Surrogate-model predictions

{"formula": "film of PtSi (011) on AuSn4 (001)", "xc": "ML-predicted r2SCAN+rVV10", "work of separation W_sep [J/m²]": 1.8}
{"formula": "Rh (001) on fluorite-structured SrF2 (111)", "xc": "ML-predicted r2SCAN+rVV10", "remark": "this method failed a lab check: a work of adhesion's change between two substrates", "work of separation W_sep [J/m²]": 0.7}
{"formula": "Im-3m V(100) on R-3m PtCoO2(11-20)", "xc": "ML-predicted r2SCAN+rVV10", "work of separation W_sep [J/m²]": 4.6}
{"formula": "film of LaPt2 (100) on Ir3Ge7 (100)", "xc": "ML-predicted r2SCAN+rVV10", "work of separation W_sep [J/m²]": 2.6}
{"formula": "film of FeSn (20-21) on TiB2 (0001)", "xc": "ML-predicted r2SCAN+rVV10", "work of separation W_sep [J/m²]": 3.6}
{"formula": "Pm-3m YPd3(100) on Fm-3m ZrC(100)", "xc": "ML-predicted r2SCAN+rVV10", "work of separation W_sep [J/m²]": 2.8}
{"formula": "film of ErMg (110) on Fe4N (110)", "xc": "ML-predicted r2SCAN+rVV10", "work of separation W_sep [J/m²]": 3.6}
{"formula": "film of Mo5Si3 (110) on AlInAs2 (100) [zincblende (110)]", "xc": "ML-predicted r2SCAN+rVV10", "remark": "this method failed a lab check: work of separation", "work of separation W_sep [J/m²]": 2.4}
{"formula": "film of Mo3Ga (100) on δ-NbN (100)", "xc": "ML-predicted r2SCAN+rVV10", "work of separation W_sep [J/m²]": 3.1}
{"formula": "film of YPt3 (111) on B6P (0001)", "xc": "ML-predicted r2SCAN+rVV10", "remark": "this method failed a lab check: work of separation", "work of separation W_sep [J/m²]": 4}
{"formula": "Ru (0001) on Sc-terminated aluminium diboride-structured ScB2 (11−21)", "xc": "ML-predicted r2SCAN+rVV10", "remark": "this method has passed no lab check, and failed one on pairs that react", "work of separation W_sep [J/m²]": 3.2}
{"formula": "Pm-3m YB6(111) on Pnnm OsP2(001)", "xc": "ML-predicted r2SCAN+rVV10", "remark": "this method failed a lab check: work of separation", "work of separation W_sep [J/m²]": 2.5}
{"formula": "film of WSi2 (101) on ZnF2 (100)", "xc": "ML-predicted r2SCAN+rVV10", "remark": "this method failed a lab check: work of separation", "work of separation W_sep [J/m²]": 1.1}
{"formula": "Os (0001) on ilmenite-structured MgTiO3 (10−14)", "xc": "ML-predicted r2SCAN+rVV10", "remark": "this method failed a lab check: a work of adhesion's change between two substrates", "work of separation W_sep [J/m²]": 1.4}
{"formula": "film of ZrSi2 (001) on MoSi2 (001)", "xc": "ML-predicted r2SCAN+rVV10", "work of separation W_sep [J/m²]": 2.6}
{"formula": "film of SiC (110) [F-43m] on RbAlF4 (001)", "xc": "ML-predicted r2SCAN+rVV10", "work of separation W_sep [J/m²]": 0.2}
{"formula": "film of Zr2InN (0001) on Ta (110)", "xc": "ML-predicted r2SCAN+rVV10", "work of separation W_sep [J/m²]": 4.2}
{"formula": "film of fcc Co (110) on Ca2Ta2O7 (110)", "xc": "ML-predicted r2SCAN+rVV10", "remark": "this method failed a lab check: work of separation", "work of separation W_sep [J/m²]": 0.9}
{"formula": "P63/mmc Mg(0001) on Fm-3m Li2Te(111)", "xc": "ML-predicted r2SCAN+rVV10", "remark": "this method failed a lab check: work of separation", "work of separation W_sep [J/m²]": 0.4}
{"formula": "film of Ni3P (110) on TiB (001)", "xc": "ML-predicted r2SCAN+rVV10", "work of separation W_sep [J/m²]": 4.4}
{"formula": "film of β-W (110) on LaMg (110)", "xc": "ML-predicted r2SCAN+rVV10", "work of separation W_sep [J/m²]": 3}
{"formula": "film of RbSmSe2 (10-14) on CaCl2 (110)", "xc": "ML-predicted r2SCAN+rVV10", "work of separation W_sep [J/m²]": 0.6}
{"formula": "film of Mg2GeO4 (110) on cubic CdS (110)", "xc": "ML-predicted r2SCAN+rVV10", "work of separation W_sep [J/m²]": 1.4}
{"formula": "film of ScAl3 (100) on fcc Co (100)", "xc": "ML-predicted r2SCAN+rVV10", "work of separation W_sep [J/m²]": 4.4}
{"formula": "film of Nb3B2 (100) on TaN (10-10) [P-6m2]", "xc": "ML-predicted r2SCAN+rVV10", "work of separation W_sep [J/m²]": 3.3}
{"formula": "film of PdTe2 (0001) on Pd (111)", "xc": "ML-predicted r2SCAN+rVV10", "work of separation W_sep [J/m²]": 2.4}
{"formula": "Pm-3m Pd3Sn(110) on Pnma Sr3GeO(100)", "xc": "ML-predicted r2SCAN+rVV10", "remark": "this method failed a lab check: work of separation", "work of separation W_sep [J/m²]": 2.3}